However they are worded, all statements below give machine-learned estimates of the named method's results, not calculations or measurements. Some random noise has been added.

For an interstitial B atom bound to a dopant-vacancy complex of composition GaV in diamond cubic silicon, the ML-HSE06 incremental binding energy (separate cluster and interstitial minus the combined complex, all neutral) is 6.58 eV.
Estimated dopant segregation energy for the Ag/Ge (110) interface with Sb occupying one Ge site (remark: an idealized interface) (ML-r²SCAN): -1.2 eV.
For the interfacial segregation energy (energy at the preferred interface site, taking the semiconductor interior as zero) for the Sn/Ge (100) heterointerface hosting N on the Ge sublattice (remark: an idealized interface), the ML-r²SCAN value is about -1.35 eV.
We report the ML-HSE06 neutral binding energy (referenced to the two isolated neutral defects, positive if pairing is favoured) for an extra Co atom on the monolayer and the Hf adatom on neighbouring sites in single-layer MoTe2 as -0.3 eV.
For the Ni (111)/TaN-ended ε-TaN-type TaN (11-21) junction incorporating 1.9 atoms of H per square nanometre (remark: this method has passed no lab check, and failed one on pairs that react), we find the ML-r2SCAN+rVV10 interfacial work of separation to be 3.24 J m-2.
System: the Cu/Si (111) heterointerface hosting the Li interstitial (remark: an idealized interface); functional: ML-r²SCAN; segregation energy (energy change on moving the dopant from inside the semiconductor to its most stable interface site): about -0.2 eV.
Our ML-HSE06 estimate of the binding energy of the complex for neutral defects (positive means attraction) for interstitial fluorine neighboring interstitial tantalum in α-quartz germanium(IV) oxide (#152) is 5.4 eV.
The ML-HSE06 association energy (neutral pair from neutral constituents, isolated defects minus complex) for an O-on-S substitution paired with Na in an interstitial position in 2H-molybdenum disulfide is 1.1 eV.
In this work, the interface segregation energy (referenced to the dopant inside the semiconductor, negative if the best interface site attracts it) for the Hf interstitial at the junction of BaGe6 (relaxed from COD 4341768) and Si (110) (remark: an idealized interface) at the ML-r²SCAN level is -1.31 eV.
The binding energy for neutral defects (energy cost of separating the pair) obtained with ML-HSE06 for interstitial Cu next to interstitial Mo in diamond cubic Si (Fd-3m) is 0.5 eV.
The ML-HSE06 sequential binding energy (energy with which the preformed neutral cluster holds one further neutral interstitial) for the defect in germanium made by adding the N interstitial to a cluster of four Al substituted next to a vacancy is about 6.48 eV.
Based on ML-r²SCAN, the interfacial segregation energy (energy at the preferred interface site, taking the semiconductor interior as zero) for an extra Ta atom between lattice sites at the SiGe (110) face beneath a layer of WSi2 (remark: an idealized interface) is estimated at -1.7 eV.
